Surrogate-model predictions

estimated HSE06 run on monoclinic gallium(III) oxide, defect pair of a Sn atom occupying a Ga lattice site and a Se atom occupying an O lattice site finished: association energy for (Se_O–Sn_Ga)[+] from Se_O[0] + Sn_Ga[+] (isolated defects minus complex) = -0.17 eV
ML-predicted HSE06 run on 4H-silicon carbide (P63mc), defect pair of a Zn atom occupying a Si lattice site and a F atom occupying a C lattice site finished: association energy for (F_C–Zn_Si)[-] from F_C[+] + Zn_Si[2-] (isolated defects minus complex) = 2.47 eV
surrogate HSE06 run on bixbyite indium(III) oxide, defect pair of a W atom occupying an In lattice site and a Hf atom occupying an In lattice site finished: association energy for E_F at midgap (isolated defects minus complex) = -0.91 eV
ML-predicted HSE06 run on beta-silicon nitride, defect pair of a K atom occupying a Si lattice site and a Hf atom occupying a Si lattice site finished: association energy for (Hf_Si–K_Si)[+] from Hf_Si[0] + K_Si[+] (isolated defects minus complex) = 0.72 eV